Estimated by a model fitted to DFT

When Si substituting for Zr paired with In occupying one Zr site at nearest-neighbour distance in baddeleyite (ZrO2) is calculated with ML-HSE06, the binding energy of the +2 complex is 0.48 eV.